Surrogate-model predictions (not first-principles results):

At the ML-r²SCAN+rVV10 level, HfGeBi3Te3I9 (space group P3m1) shows an elastic constant C33 of 19 GPa.

According to ML-DFT-r2SCAN, Zn2Ru2SrC (space group P4/mmm, tetragonal) has an elastic constant C33 of 183 GPa.

At the ML-r²SCAN+rVV10 level, AlScHg2Se5 (space group Cmc21, orthorhombic) shows an elastic constant C33 of 63 GPa.

According to ML-DFT-r2SCAN, Hf2B2O7 (space group P41212, tetragonal) has an elastic constant C33 of 427 GPa.

According to ML-r²SCAN+rVV10, PtCo4N (space group R32, rhombohedral) has an elastic constant C33 of 380 GPa.

At the ML-DFT-r2SCAN level, La3ZnIn (space group C2/m) shows an elastic constant C33 of 65 GPa.

At the ML-DFT-r2SCAN level, InLa4Ge3 (space group R-3m, rhombohedral) shows an elastic constant C33 of 92 GPa.

According to ML-r²SCAN+rVV10, AlErZnTe2Se2 (space group P1, triclinic) has an elastic constant C33 of 67 GPa.

At the ML-r²SCAN+U level, ZrCoSn2O6 (space group P21/c, monoclinic) shows an elastic constant C33 of 216 GPa.

At the ML-DFT-r2SCAN level, CuSnSi (space group P63/mmc, hexagonal) shows an elastic constant C33 of 127 GPa.

According to ML-DFT-r2SCAN, In4Pd5V (space group P4/mmm, tetragonal) has an elastic constant C33 of 166 GPa.

According to ML-r²SCAN+rVV10, Bi2H26C19O8 (space group P-1, triclinic) has an elastic constant C33 of 31 GPa.

According to ML-r²SCAN+U, SbAlPtO6 (space group P-31c, trigonal) has an elastic constant C33 of 316 GPa.

According to ML-DFT-r2SCAN, Au2BaH8 (space group I-4, tetragonal) has an elastic constant C33 of 38 GPa.

According to ML-DFT-r2SCAN, BiNi2O6As (space group Pnma, orthorhombic) has an elastic constant C33 of 189 GPa.

According to ML-r²SCAN+U, Cu2Nb3P6TeO24 (space group P1, triclinic) has an elastic constant C33 of 107 GPa.